Q: What does ML-r2SCAN+rVV10 give for MoSe₃O [P1, #1] (absolute temperature 300 K)?
A: The isotopically pure lattice thermal conductivity is 4.9 W/(m K).

Q: What does ML-r2SCAN+U give for BiSbW₂O₇ [C2, #5] (absolute temperature 300 K)?
A: The isotopically pure lattice thermal conductivity is 2.24 W/(m K).